ML estimates for materials that may not exist (not simulated directly)

[ML-r²SCAN+rVV10] BaSb4O7 [P-3m1]: bulk modulus = 30.4 GPa
[ML-r²SCAN+rVV10] TiCoIn [F-43m]: shear modulus = 40.7 GPa
[an ML model of a dielectric-dependent hybrid with spin–orbit coupling] junction between LaAlO3 and CaSn0.25Ti0.75O3 (substrate: SrTiO3(001)) (remark: this method failed a lab check): electron barrier from the first layer into the second = -1.36 eV
[ML-r²SCAN+rVV10] amorphous Si0.87La0.13OxNy (N/(N+O) = 0.33) (remark: a learned potential made the glass): Young's modulus = 112 GPa
[ML-HSE06 with spin–orbit coupling] In0.3125Ga0.6875As0.75Sb0.25/InAs0.8125Sb0.1875 on InP(001) (remark: this method failed a lab check): electron barrier from the first layer into the second = -0.27 eV
[ML-r²SCAN with HSE06 band edges] AlGaAs2 (001) contacted by OsO2 (remark: this method failed a lab check): electron barrier = 1.21 eV
[ML-r2SCAN] Mg5Sc3Fe2S10F5 [P21/m]: hole mass = 1.30 m_e
[ML-r2SCAN] La4As2O4S5 [P1]: electronic permittivity by r2SCAN = 5.82
[ML-r2SCAN] Ca2AlNbN4 [I-4]: shear modulus = 41.2 GPa
[ML-r²SCAN+rVV10] LaHo3S6 [P21/m], (100)-oriented surface: surface energy = 0.96 J/m2
[ML-r²SCAN+rVV10] TlTbTe2 [R-3m], for T = 300 K: isotopically pure lattice thermal conductivity = 1.27 W/(m K)
[ML-r2SCAN] Mo in Ti at 900 K: free energy of segregation to grain boundaries = -0.41 eV